Predictions of a model fitted to DFT for materials that may not exist (not simulated directly):

ML-r2SCAN+rVV10 with HSE06 band edges run on Cu(111) coating on YF3(001) finished: electron barrier = 4.50 eV